N₂OSrW in P1, interstitial hydrogen (Hᵢ)
functional: ML-HSE06 hybrid DFT
remark: further charges may be stable
E(1+/0) - E_VBM: 1.4 eV